The following values are all machine-learning estimates of the named functional's results, rather than calculations or measurements. Some random noise has been added.

The ML-predicted HSE value of the neutral-interstitial binding energy for Ge containing one fluorine atom in an interstitial position attached to the vacancy-dopant cluster BeV is about 2.5 eV.
[ML-predicted HSE] The Eb (neutral pair from neutral constituents, positive = bound) for a hydrogen–hafnium defect pair (H(i)–Hf(i)) in zinc blende Si0.5Ge0.5 (alloy in an ordered configuration) is 1.5 eV.
Estimated bulk-to-interface segregation energy for nitrogen occupying one Ge site at the boundary between Ge(100) and a film of Hf₅Si₃ (remark: an idealized interface) (ML-predicted r²SCAN): -4.3 eV.
The ML-predicted r²SCAN number for the best-site segregation energy of the ZrGe (FeB type)/Si(111) interface with interstitial chlorine (remark: an idealized interface) is -1.73 eV.
With ML-predicted HSE, the overall cluster binding energy (all species neutral, positive when more stable than the fully separated parts) for a monovacancy with one Sb and three Al substituted in its first shell in diamond-cubic Ge (Fd-3m, No. 227) is about 3.4 eV.
With ML-predicted r2SCAN+rVV10, the interfacial work of separation for scheelite-type LiYF₄(101) coated with Nb(110), with magnesium at 9.9 atoms per nm² at the boundary (remark: this method failed a lab check: a work of adhesion's change between two substrates) is about 0.9 J/m².
For reference, the ML-predicted HSE complex binding energy for neutral pair from neutral constituents (positive if bound) for a vacancy on the phosphorus sublattice complexed with cobalt incorporated on the indium sublattice in ZB InP is 0.5 eV.
In ML-predicted HSE, the association energy (energy released on pairing) for neutral defects associated with La on Si's site next to interstitial Ta in diamond cubic Si (Fd-3m) is 2.6 eV.
This section concerns the V_W-Si_Se associate in 2H-WSe2, whose binding energy (positive if they attract) (between neutral defects) in ML-predicted HSE is 1.0 eV.
ML-predicted HSE predicts the binding energy (positive if bound) for neutral pair from neutral constituents for the Sb(O)–Te(O) pair in ZrSiO4 (I41/amd) to be about 1.7 eV.
